Values estimated by a neural network for materials that may not exist (not calculations):

monolayer ZrSe2 on Cu(100) by ML-r²SCAN+rVV10 with HSE06 band edges (remark: this method failed a lab check) → n-type Schottky barrier 0.25 eV
ZrCu₅/Ge(001) metal-semiconductor junction by ML-r²SCAN with HSE06 band edges (remark: this method failed a lab check) → n-type Schottky barrier 0.37 eV
TiNb₁₂Sb₃ (No. 47) by ML-DFT (r2SCAN) → shear modulus of elasticity 75 GPa
In0.125Ga0.875As/Al0.6875Ga0.3125As0.3125Sb0.6875 on InP(001) by ML-HSE06+SOC (remark: this method failed a lab check) → valence band discontinuity ΔE_v (positive if higher in the first layer) -0.17 eV
ordered ZnTe₀.₅Se₀.₅ (No. 115), Li substituting for Zn (Li_{Zn}), growth conditions giving the lowest defect formation energy by ML-r²SCAN+rVV10 with HSE06 band edges (remark: further charges may be stable) → E_form (E_F at midgap) 0.00 eV
In0.25Ga0.75P/Al0.875Ga0.125As0.625Sb0.375 on GaAs(110) by ML-HSE06+SOC (remark: this method failed a lab check) → conduction band discontinuity ΔE_c (positive if higher in the second layer) -0.24 eV
CuLaTeF (No. 24) by ML-r²SCAN+rVV10 → r2SCAN-BTE orientationally averaged lattice thermal conductivity at 300 K in the isotopically pure limit 1.25 W/(m·K)
Fe₂Pd₃ (No. 139) by ML-r²SCAN, quasi-harmonic to first order → mean linear thermal expansion coefficient at 300 K from r2SCAN 13.6 10⁻⁶/K
ZnGa₂SnAs₄ (No. 7) by ML-r²SCAN+rVV10 → r2SCAN-BTE orientationally averaged lattice thermal conductivity at 300 K in the isotopically pure limit 20.3 W/(m·K)
Pb₃(AsO₄)₂ (lead orthoarsenate) (No. 14) by ML-hybrid DFT (HSE06) → high-frequency dielectric constant 4.05
MgO(100) with a TiTc(100) overlayer by ML-r²SCAN+rVV10 with HSE06 band edges (remark: this method failed a lab check) → n-type Schottky barrier 2.60 eV
LaPdCu₂ (No. 63) by ML-r²SCAN+rVV10 → shear modulus of elasticity 26.2 GPa
Ba₇Sn(BSe₃)₆(112̄0) slab (No. 148), from the bulk band edges by ML-DFT (r2SCAN) → VBM depth below vacuum 4.30 eV
Gd₃AgO₆ (No. 2) by ML-DFT (r2SCAN) → estimated E_g 1.19 eV
a-ZnHfWOx (Zn:Hf:W = 60:21:19) by ML-r²SCAN+rVV10 (remark: a learned potential made the glass) → density 6.83 g/cm^3
RaDy4Ti2SO14 (P-1) by ML-hybrid DFT (HSE06) → high-frequency dielectric constant 3.79
CaMgSn₂As₄ (No. 82) by ML-r²SCAN+rVV10 → r2SCAN-BTE orientationally averaged lattice thermal conductivity at 300 K in the isotopically pure limit 1.81 W/(m·K)
TaAl₁₉CrCu₂₂C (No. 216) by ML-DFT (r2SCAN) → estimated E_g 0.00 eV
Ho₂MgGe₂ (No. 127) by ML-DFT (r2SCAN) (remark: 4f levels left out) → estimated E_g 0.00 eV
K2Mg3Ti2Te5Se6 (P-1) by ML-r²SCAN+rVV10 → low-frequency dielectric constant 15.5
Na2CaPbBr6 (R3) by ML-r²SCAN+rVV10 → shear modulus of elasticity 8.6 GPa
Bi₂SO₅ (No. 7) by ML-r²SCAN, quasi-harmonic to first order → mean linear thermal expansion coefficient at 300 K from r2SCAN 13.5 10⁻⁶/K
Cs2NaScF6 (Fm-3m), Se on F's site by ML-r²SCAN with HSE06 band edges (remark: further charges may be stable) → E(0/-) - E_VBM 5.14 eV
KHI2 (R-3m), (10-17) surface by ML-r²SCAN+rVV10 → surface energy σ 0.14 J m⁻²